# Values estimated by a neural network for materials that may not exist (not simulated directly)

We ran ML-HSE06 + spin-orbit coupling on the interface of GaAs0.0625Sb0.9375 with InP (substrate: GaAs0.0625Sb0.9375(001)) (remark: this method failed a lab check) and found that its CBM of InP relative to GaAs0.0625Sb0.9375 is -0.35 eV. When the interface of In0.875Ga0.125P with In0.625Al0.375P (substrate: GaAs(001)) is calculated with ML-HSE06 + spin-orbit coupling (remark: this method failed a lab check), the CBM of In0.625Al0.375P relative to In0.875Ga0.125P is 0.44 eV. We ran ML-HSE06 + spin-orbit coupling on the interface of In0.4375Al0.3125Ga0.25Sb with In0.6875Al0.3125As0.75P0.25 (substrate: InP(001)) (remark: this method failed a lab check) and found that its CBM of In0.6875Al0.3125As0.75P0.25 relative to In0.4375Al0.3125Ga0.25Sb is -0.41 eV. We ran ML-HSE06 + spin-orbit coupling on the interface of In0.4375Ga0.5625P with In0.25Al0.75P (substrate: AlP(110)) (remark: this method failed a lab check) and found that its CBM of In0.25Al0.75P relative to In0.4375Ga0.5625P is -0.25 eV. When In0.4375Al0.1875Ga0.375As/In0.6875Al0.3125As0.25P0.75 on InP(001) is calculated with ML-HSE06 + spin-orbit coupling (remark: this method failed a lab check), the CBM of In0.6875Al0.3125As0.25P0.75 relative to In0.4375Al0.1875Ga0.375As is 0.39 eV. We ran ML-HSE06 + spin-orbit coupling on the interface of Hg0.125Cd0.875Te with MgTe (substrate: CdTe(001)) (remark: this method failed a lab check) and found that its CBM of MgTe relative to Hg0.125Cd0.875Te is 1.20 eV. We ran ML-HSE06 + spin-orbit coupling on the interface of In0.75Ga0.25As with In0.5625Ga0.4375Sb (substrate: AlAs0.25Sb0.75(110)) (remark: this method failed a lab check) and found that its CBM of In0.5625Ga0.4375Sb relative to In0.75Ga0.25As is 0.82 eV. We ran ML-HSE06 + spin-orbit coupling on the interface of In0.8125Ga0.1875As with In0.125Ga0.875As (substrate: GaAs(001)) (remark: this method failed a lab check) and found that its CBM of In0.125Ga0.875As relative to In0.8125Ga0.1875As is 0.41 eV. We ran ML-HSE06 + spin-orbit coupling on the interface of Al0.625Ga0.375P0.375Sb0.625 with In0.25Ga0.75As (substrate: In0.125Al0.875As(001)) (remark: this method failed a lab check) and found that its CBM of In0.25Ga0.75As relative to Al0.625Ga0.375P0.375Sb0.625 is -0.52 eV. We ran ML-HSE06 + spin-orbit coupling on In0.375Ga0.625As/In0.3125Al0.6875As0.125P0.875 on AlAs0.375P0.625(001) (remark: this method failed a lab check) and found that its CBM of In0.3125Al0.6875As0.125P0.875 relative to In0.375Ga0.625As is 0.21 eV. When the interface of In0.1875Al0.8125As with Zn0.8125Cd0.1875S0.75O0.25 (substrate: GaAs(001)) is calculated with ML-HSE06 + spin-orbit coupling (remark: this method failed a lab check), the CBM of Zn0.8125Cd0.1875S0.75O0.25 relative to In0.1875Al0.8125As is -0.38 eV. When Cd0.8125Mg0.1875Se/Al0.4375Ga0.5625As0.125Sb0.875 on GaSb(001) is calculated with ML-HSE06 + spin-orbit coupling (remark: this method failed a lab check), the CBM of Al0.4375Ga0.5625As0.125Sb0.875 relative to Cd0.8125Mg0.1875Se is 0.82 eV.